These calculated values have been blurred a little, so none is exact.

The approximate HSE06 prediction for the E$_{CBM}$ - E(2+/0) of a missing O atom in tetragonal SnO is 0.2 eV.
For a missing O atom in ordered Hf$_{0.5}$Zr$_{0.5}$O$_{2}$ (No. 7, an ordered alloy), the E$_{CBM}$ - E(0/−) expected from approximate HSE06 is about 0.20 eV.
In the approximate HSE06 description of the Hf-H pair (Hf$_{\mathrm{La}}$–H$_{\mathrm{i}}$) in hexagonal La$_{2}$O$_{3}$, the E$_{CBM}$ - E(2+/0) is 2.1 eV.
The E$_{CBM}$ - E(0/2−) that approximate HSE06 assigns to Ga on Al's site in alpha-Al2O3 (R-3c) (remark: some electrons of Ga_Al(-2) may be the host's own) is 0.91 eV.
Result for Al on Si's site next to C on Si's site in beta-Si3N4 (P63/m), approximate HSE06 level, E$_{CBM}$ - E(−/2−): 1.7 eV.
Within approximate HSE06, the E$_{CBM}$ - E(0/2−) for Al on Zr's site next to Al on Zr's site in monoclinic ZrO2 (P21/c) comes to about 3.78 eV.
Evaluating the E$_{CBM}$ - E(2+/+) for the Hf-O pair (Hf$_{\mathrm{In}}$–O$_{\mathrm{i}}$) in ZnGaInO$_{4}$ (No. 10, an ordered alloy) with approximate HSE06 gives 2.5 eV.
Going by approximate HSE06, the E$_{CBM}$ - E(7+/5+) for the C-Hf pair (C$_{\mathrm{O}}$–Hf$_{\mathrm{Al}}$) in alpha-Al$_{2}$O$_{3}$ (No. 167) (remark: C_O–Hf_Al(+7) may not be converged; C_O–Hf_Al(+5) may not be converged; the host may rearrange around C_O–Hf_Al(+5); the host may rearrange around C_O–Hf_Al(+7)) should be 7.4 eV.
The approximate HSE06 result for the E$_{CBM}$ - E(+/0) of the Mg-Y pair (Mg$_{\mathrm{Ti}}$–Y$_{\mathrm{Ti}}$) in anatase TiO$_{2}$ (No. 141) (remark: the host may rearrange around Mg_Ti–Y_Ti(+1); a lower state of Mg_Ti–Y_Ti(+1) may be missing; the host may rearrange around Mg_Ti–Y_Ti(0)) is about 2.92 eV.
For the E$_{CBM}$ - E(2+/+) of the Ti-vacancy pair (Ti$_{\mathrm{Mg}}$–V$_{\mathrm{O}}$) in MgO, approximate HSE06 yields 3.1 eV.
As for interstitial F next to interstitial O in diamond-cubic Ge (Fd-3m), the E$_{CBM}$ - E(+/−) with approximate HSE06 comes out at 0.04 eV.
With exchange and correlation described by approximate HSE06, the E$_{CBM}$ - E(−/2−) for the N-N pair (N$_{\mathrm{O}}$–N$_{\mathrm{O}}$) in Cu$_{2}$O (No. 224) is about 1.0 eV.
Approximate HSE06 | P on C's site next to P on C's site in C (Fd-3m) (remark: P_C–P_C(-1) has rearranged away from the named sites; the host may rearrange around P_C–P_C(-1); P_C–P_C(-2) has rearranged away from the named sites; the host may rearrange around P_C–P_C(-2)) | E$_{CBM}$ - E(−/2−) | 0.80 eV
Result for the La-Si pair (La$_{\mathrm{Hf}}$–Si$_{\mathrm{Hf}}$) in HfSiO$_{4}$ (No. 141) (remark: the host may rearrange around La_Hf–Si_Hf(+1)), approximate HSE06 level, E$_{CBM}$ - E(2+/+): about 7.10 eV.
Note on As on C's site next to interstitial C in C (Fd-3m): E$_{CBM}$ - E(2+/+) with approximate HSE06 is 4.8 eV.
Within the approximate HSE06 approximation, the E$_{CBM}$ - E(0/−) for a substitutional Mg dopant in cubic diamond (C) takes the value 3.34 eV.
Approximate HSE06 predicts the E$_{CBM}$ - E(+/−) for the Ge-H pair (Ge$_{\mathrm{Si}}$–H$_{\mathrm{i}}$) in Si to be about 1.3 eV.
Approximate HSE06 puts the E$_{CBM}$ - E(0/2−) for interstitial H next to interstitial H in ZrSiO4 (I41/amd) at 1.00 eV.
